| Crystal | Space group | Case | Functional | Ionisation energy [eV] |
|---|---|---|---|---|
| tetragonal cesium cadmium tin selenide (Cs2CdSnSe4) | I-42m | (100) slab | ML-r2SCAN+rVV10 | 5.75 |